Neither calculated nor measured, every value below is a machine-learned model's estimate of what the named method would find. Some random noise has been added.

At the surrogate HSE level, the association energy for neutral pair from neutral constituents (energy released on pairing) for Sn_W–V_W in tungstenite (tungsten disulfide) (P6_3/mmc) is about 0.50 eV.
For a system consisting of Ba on Si's site next to interstitial H in 4H-SiC (P63mc), the surrogate HSE binding energy of the complex (positive = bound) for neutral defects is 2.54 eV.
For W on Al's site next to interstitial Fe in wurtzite AlN (P63mc), the complex binding energy (neutral pair from neutral constituents, positive if bound) at the surrogate HSE level of theory is 0.8 eV.
For the Sc–Nb complex (Sc_In–Nb_Ga) in CuAu-I ordered InGaAs2 (compositionally ordered alloy), the surrogate HSE binding energy (positive if they attract) (between neutral defects) is 0.6 eV.
We consider one Mo atom adsorbed on the sheet as a nearest neighbour of the W adatom in ML MoSe2, for which the surrogate HSE binding energy (separated minus paired, all defects neutral) is 1.90 eV.
In this work, the binding energy (neutral pair from neutral constituents, positive = bound) for Ga_Zn–Co_i in wurtzite ZnO (P6_3mc, no. 186) at the surrogate HSE level is 0.53 eV.
In surrogate HSE, the binding energy (positive if they attract) (between neutral defects) associated with the vanadium interstitial next to a sodium substitutional on silicon in β-silicon nitride (P63/m) is 6.3 eV.
Property: pair binding energy (positive = bound) for neutral pair from neutral constituents; system: the O_As-Ag_B associate in cubic boron monoarsenide; surrogate HSE value: 3.2 eV.
Result for the Cl_O–Mo_i complex in alpha-Al2O3 (R-3c), surrogate HSE level, E_bind (neutral defects, isolated defects minus complex): about -0.7 eV.
Density functional theory with surrogate HSE puts the binding energy for neutral defects (> 0 is attractive) for Ru on W's site next to Si on Se's site in 2H-WSe2 (P63/mmc) at about 0.64 eV.
Within the surrogate HSE approximation, the E_bind (isolated defects minus complex) for neutral pair from neutral constituents for a complex of an As-for-In substitution and Cr in an interstitial position in bixbyite In2O3 takes the value 1.5 eV.
The surrogate HSE data give the binding energy (positive if they attract) (between neutral defects) for the Mn–C complex (Mn_i–C_i) in tetragonal SnO as about 1.3 eV.
Note on a Mo interstitial adjacent to substitutional W on the Cu site in cuprite (Cu2O): binding energy (positive if they attract) (between neutral defects) with surrogate HSE is 3.2 eV.
In this work, the binding energy for neutral pair from neutral constituents (energy released on pairing) for a Re_In-Ta_i pair in zinc-blende InP (F-43m) at the surrogate HSE level is about 2.03 eV.
